We used a machine-learned model to estimate what the named method would give for every value below; these are not calculations or measurements. Some random noise has been added.

Based on ML-estimated HSE06, the binding energy (positive if they attract) (between neutral defects) for a Zn–C defect pair (Zn(i)–C(Ge)) in diamond-cubic Ge is estimated at about 0.5 eV.
Our ML-estimated HSE06 estimate of the binding energy of the complex for neutral pair from neutral constituents (positive if bound) for a nearest-neighbor Zr_Si–Cl_Si pair in diamond cubic silicon (Fd3̄m) is about 2.68 eV.
Note that the ML-estimated HSE06 trapping energy (energy released when the neutral cluster binds one more neutral interstitial) for one sulfur atom in an interstitial position added to a vacancy with three Be on neighbouring lattice sites in diamond-cubic germanium (Fd3̄m, No. 227) is 5.7 eV.
At the ML-estimated HSE06 level, the binding energy (neutral pair from neutral constituents, > 0 is attractive) for a complex of a Se substitutional on Si and an interstitial W atom in zinc-blende Si0.5Ge0.5 (F-43m, ordered arrangement of the alloy atoms) is about 0.58 eV.
Within the ML-estimated HSE06 approximation, the binding energy of the complex (neutral pair from neutral constituents, isolated defects minus complex) for Bi on Ge's site next to interstitial Zn in diamond-cubic Ge (Fd-3m) takes the value 0.23 eV.
Entry for a substitutional sodium atom paired with an oxygen interstitial in diamond cubic Si: ML-estimated HSE06 binding energy (positive if bound) for neutral defects = 1.74 eV.
The ML-estimated HSE06 value of the E_bind (energy cost of separating the pair) for neutral pair from neutral constituents for interstitial Pt paired with N on the Si site (Pt_i–N_Si) in zinc blende Si0.5Ge0.5 (an ordered alloy) is about 1.1 eV.
ML-estimated HSE06 predicts the binding energy of the complex (> 0 is attractive) for neutral defects for Re on the Ge site paired with Br on the Si site (Re_{Ge}–Br_{Si}) in zinc-blende SiGe (F-43m, alloy in an ordered configuration) to be about 1.7 eV.
